Approximate values from a learned model for known or invented materials

According to ML-r2SCAN meta-GGA, CsRuClO6 (P6322) has a hole effective mass of 7.7 m₀.
At the ML-r2SCAN meta-GGA level, Eu3Si6O9N4 (P3) shows a hole effective mass of 48 m₀.
According to ML-r2SCAN+rVV10, AlBiY₂S₆ (P2₁/m, monoclinic) has a hole effective mass of 1.36 m₀.
At the ML model of a calculation of effective masses (r2SCAN on HSE06's structure, without spin-orbit coupling) level, GaBP₂ (P4̄m2, tetragonal) shows a ⟨mh*⟩ of 0.35 m₀.
At the ML-r2SCAN+U level, MnIO₄F (P1̄, triclinic) shows a hole effective mass of 5.7 m₀.
At the ML-r2SCAN+U level, BaSr3V4F16 (P-1) shows a hole effective mass of 36 m₀.
At the ML model of a calculation of effective masses (r2SCAN on HSE06's structure, without spin-orbit coupling) level, Ru₃TiO₈ (Immm, orthorhombic) shows a ⟨mh*⟩ of 1.68 m₀.
At the ML-r2SCAN+U level, AlCo₂LaO₅ (Cc, monoclinic) shows a hole effective mass of 7.4 m₀.
At the ML-r2SCAN+rVV10 level, Fr₃GeTe₃ (C2/m, monoclinic) shows a hole effective mass of 1.19 m₀.
According to ML-r2SCAN+U+rVV10, CrLi₆Cl₈ (I4/mmm, tetragonal) has a hole effective mass of 4.1 m₀.
According to ML-r2SCAN meta-GGA, Cu₄Nb₃SbO₁₄ (C2/m, monoclinic) has a hole effective mass of 5.4 m₀.
According to ML-r2SCAN+rVV10, Ba4MnTe5 (I4) has a hole effective mass of 2.18 m₀.
According to ML-r2SCAN meta-GGA, Y₃SrAsO₇ (Pmc2₁, orthorhombic) has a hole effective mass of 2.94 m₀.
At the ML-r2SCAN meta-GGA level, Mg₂CaPHO₇ (P4mm, tetragonal) shows a hole effective mass of 3.9 m₀.
At the ML-r2SCAN+U level, Mn₃Cs₄F₁₂ (I4₁/amd, tetragonal) shows a hole effective mass of 5.8 m₀.
At the ML-r2SCAN+U level, Fe4B5O12 (Pca21) shows a hole effective mass of 35 m₀.